Estimates, from a fitted model

Zn<sub>0.11</sub>GeCu<sub>2</sub>Fe<sub>0.89</sub>Se<sub>4</sub> (room temperature) — ML-estimated highest optical phonon frequency: 33.9 meV

IrMgF<sub>6</sub> (room temperature) — ML-estimated highest optical phonon frequency: 87.2 meV

MgY<sub>2</sub>SrO<sub>5</sub> (room temperature) — ML-estimated highest optical phonon frequency: 83.8 meV